Estimates, from a fitted model

Nominal ML-estimated fundamental gap of Zn₁.₉₁Be₂.₀₉Se₄: 3.62 electron-volts
Nominal ML-estimated fundamental gap of Bi₂Cl₈Gd₂K₂S₃: 2.53 electron-volts
Nominal ML-estimated fundamental gap of Br₄I₂PbRb₂ (I4/mmm): 2.34 electron-volts
Nominal ML-estimated fundamental gap of Y0.08Ca0.92Yb2O4: 4.21 electron-volts
Nominal ML-estimated fundamental gap of Ba₂CuInSe₄: 1.89 electron-volts
Nominal ML-estimated fundamental gap of Cd₂Cu₂Ga₂GeTe₈: 0.94 electron-volts
Nominal ML-estimated fundamental gap of GdIO: 3.53 electron-volts
Nominal ML-estimated fundamental gap of Cd0.94Mg0.06CO3 (R-3c): 4.77 electron-volts
Nominal ML-estimated fundamental gap of Ag₂BaCrGa₃S₈: 2.28 electron-volts
Nominal ML-estimated fundamental gap of PbSe₀.₇S₀.₃: 0.02 electron-volts
Nominal ML-estimated fundamental gap of GeH₅CBr₃N₂: 2.85 electron-volts
Nominal ML-estimated fundamental gap of NaPW4O15: 3.20 electron-volts